Approximate values: calculated results with some random noise added.

With exchange and correlation described by approximate HSE06 hybrid DFT, the interfacial segregation energy relative to bulk Al0.5Ga0.5As for Ge replacing Al or Ga at the interface of Al0.5Ga0.5As grown on GaAs(001) (1.56×10¹⁴ per cm²) is about 0.00 eV.
This section concerns Pm-3n V3Sb(100) on a P42/nmc zirconia(001) substrate (remark: this method failed a lab check: a barrier's change between two metals on one substrate), whose p-type SBH in approximate r2SCAN+rVV10 with HSE06 band edges is 4.2 eV.
Applied to the H interstitial (H_i) in α-quartz silica, approximate r2SCAN meta-GGA gives the ε(−/+) − Ev as 4.4 eV.
Estimated n-type SBH for the gallium nitride (10-10)–tantalum nitride interface (remark: this method failed its lab check) (approximate r2SCAN with HSE06 band edges): 0.5 eV.
When Pt migration by the vacancy mechanism in Ti (P63/mmc, hcp, on Ti's site, paired with a vacancy of Ti) is treated with approximate r2SCAN meta-GGA, the activation energy of the diffusion coefficient is about 3.1 eV.
Entry for sample 22 of the contact of amorphous Ti0.50Si0.50 on silicon with Si replaced by Ga at plane 3, site 1 (4 Si neighbours): approximate HSE06 with spin–orbit coupling E_seg relative to the bulk = about -0.57 eV.
For W_i migration in HZO (HfZrO4) (Pc, ordered ferroelectric, q = +2), we find the approximate HSE06 hybrid DFT migration energy (Em) parallel to [0 0 1] to be about 3.1 eV.
The value we adopt for the approximate HSE06 hybrid DFT energy of the highest saddle point for an impurity jump of V_S-mediated N_S diffusion in zinc sulfide (ZnS) (F-43m, zinc-blende, q = +1) is 2.98 eV.
Note that the approximate r2SCAN meta-GGA activation energy of the diffusion coefficient for V_Mo-mediated Ta_Mo diffusion in molybdenum (Mo) (Im-3m, bcc) is 4.84 eV.
In the case of C_i migration in yttrium fluoride (YF3) (Pnma, orthorhombic, q = +4), the upper-bound estimate of the three-dimensional migration energy barrier from approximate r2SCAN meta-GGA is 2.24 eV.
For the Ti-Cl pair (Ti_Si–Cl_C) in 4H-silicon carbide, the approximate HSE06 hybrid DFT pairing energy (neutral defects, positive means attraction) is about 1.52 eV.
Checked the approximate r2SCAN meta-GGA 3D migration barrier for Cu_i migration in calcium fluoride (CaF2) (Fm-3m, fluorite-type, q = +2, unpaired electrons: 1) and got 2.40 eV.
For K on CdS(000-1) (remark: this method failed a lab check: a barrier's change between two contacts on one III–V crystal; this method failed a lab check: a barrier's change between two nitrides or other such compounds on Si or Ge), the n-type SBH expected from approximate r2SCAN with HSE06 band edges is -0.38 eV.
Turning to F as an interstitial at the interface of In0.25Ga0.75As on GaAs(001) (1.56×10¹⁴ per cm²), the approximate r2SCAN meta-GGA impurity energy difference (In0.25Ga0.75As bulk minus GaAs bulk) amounts to about -0.2 eV.
Checked the approximate PBE0 pairing energy ((V_Ge-H_i)′′ from V_Ge′′′ + H_i^{•}, positive means attraction) for the H-vacancy pair (H_i–V_Ge) in tetragonal germanium dioxide (remark: v_Ge–H_i can rearrange into a lower defect; v_Ge can rearrange into a lower defect) and got 3.41 eV.
Modelling V_W-mediated Zn_W diffusion in tungsten (W) (Im-3m, bcc) with approximate r2SCAN meta-GGA, one finds that the formation energy of a vacancy is 4.0 eV.
Next is the C-Ga pair (C_i–Ga_Si) in 4H-silicon carbide (remark: at or just beyond a band edge in HSE06), where approximate r2SCAN meta-GGA puts the ε(+/3+) − Ev at -0.50 eV.
